Machine-learning estimates (not first-principles results)

When the (110) surface of AlGa2AsO2 (Cm) is calculated with ML-r2SCAN meta-GGA, the surface energy per unit area is 0.8 J/m². We ran ML-r2SCAN meta-GGA on HgGaS2 (11-20) (R3m, rhombohedral) and found that its surface energy per unit area is 0.2 J/m². We ran ML-r2SCAN meta-GGA on the (100) surface of V6CoRh (Pm-3) and found that its surface energy per unit area is 3.0 J/m². When the (11-26) surface of Ti6Ru6OsIn (R-3m) is calculated with ML-r2SCAN meta-GGA, the surface energy per unit area is 2.9 J/m². When the (31-1) surface of Pt3Zr3O10S2 (Pc) is calculated with ML-r2SCAN+rVV10, the surface energy per unit area is 1.5 J/m². When Na2Ni3O4 (0001) (R-3m, rhombohedral) is calculated with ML-r2SCAN+U+rVV10, the surface energy per unit area is 1.1 J/m². When the (221) surface of PbB2O4 (Pbcn) is calculated with ML-r2SCAN meta-GGA, the surface energy per unit area is 0.3 J/m². When Hf3VGa2N2 (01-13) (P3m1, trigonal) is calculated with ML-r2SCAN meta-GGA, the surface energy per unit area is 1.9 J/m². When AgBO2 (101) (C2, monoclinic) is calculated with ML-r2SCAN meta-GGA, the surface energy per unit area is 0.4 J/m². When HoPtSn (20-21) (P-62m, hexagonal) is calculated with ML-r2SCAN meta-GGA, the surface energy per unit area is 1.2 J/m². When BaGa2Al2Se7 (110) (Pmn21, orthorhombic) is calculated with ML-r2SCAN meta-GGA, the surface energy per unit area is 0.4 J/m². We ran ML-r2SCAN meta-GGA on S4Rh3Hf (110) (Pmm2, orthorhombic) and found that its surface energy per unit area is 0.8 J/m².